Task: estimate the ML-r²SCAN+rVV10 result for amorphous InGaTeSe (atomic ratio In:Ga:Te:Se = 22:7:9:62) (remark: a learned potential made the glass).
Answer: ρ 5.2 g/cm³

Task: estimate the ML-r²SCAN+rVV10 with HSE06 band edges result for F-43m BN(110) on Pm-3m CsPbF3(100).
Answer: hole barrier from the film into the substrate -1.5 eV

Task: estimate the ML-HSE06 + spin-orbit coupling result for an InP1−xSbx (x = 0.375)/AlAs1−xSbx (x = 0.875) heterostructure, (001) orientation, at the in-plane lattice constant of InSb (remark: this method failed a lab check).
Answer: hole barrier from the first layer into the second layer 0.1 eV

Q: What does ML-r²SCAN+rVV10 with HSE06 band edges give for Pnma Ca2Sn(100) on Fm-3m CdF2(110), fit 2?
A: The hole barrier from the film into the substrate is 5.4 eV.

Q: What does ML-r²SCAN give for In3Lu on amorphous SiO2 (remark: a learned potential made the glass; this method failed a lab check)?
A: The eWF is 3.9 eV.

Task: estimate the ML-HSE06 + spin-orbit coupling result for an InAs/Si1−xGex (x = 0.125) heterostructure, (001) orientation, at the in-plane lattice constant of Si0.25Ge0.75 (remark: this method failed a lab check).
Answer: hole barrier from the first layer into the second layer 0.4 eV

Task: estimate the ML-evGW0 result for CaTi5O11 in P21/c.
Answer: estimated energy gap 4.9 eV

Task: estimate the ML-r²SCAN+rVV10 result for Na2BaCa2Sn2Te4Se2 in P2/m (remark: without LO-TO splitting).
Answer: top zone-centre optical mode 209 1/cm

Q: What does ML-RPBE give for the (11-21) facet of HfRhAs in P-62m?
A: The RPBE E_ad(CO) is -1.5 eV.

Q: What does ML-r²SCAN+rVV10 give for C14H14CdN4O4 in Iba2?
A: The hole effective mass is 7 mₑ.

Task: estimate the ML-r²SCAN+rVV10 with HSE06 band edges result for RuAl(110)/Na2O(110).
Answer: φ_Bn 0.5 eV

Q: What does ML-r²SCAN+rVV10 give for Ta(110)/1L-WS2?
A: The unrelaxed W_sep is 1.8 J/m^2.

Task: estimate the ML-DD-RSH-CAM result for the point defect La_{Li} in Li2YPuTe4 in P2/m (remark: further charges may be stable).
Answer: donor level (+/0) above E_v 1.6 eV

Q: What does ML-r²SCAN+rVV10 with HSE06 band edges give for the VRh3(110)/BaZnO2(10-10) contact (remark: this method failed a lab check)?
A: The φ_Bn is 1.2 eV.

Task: estimate the ML-r²SCAN result for KRbAl2H2O3 in P-1.
Answer: hole effective mass 6 mₑ

Task: estimate the ML-r²SCAN result for the (10-11) surface of Rb2Mg3Mn9Cu6Te16 in P-3.
Answer: γ_surf 0.3 J/m^2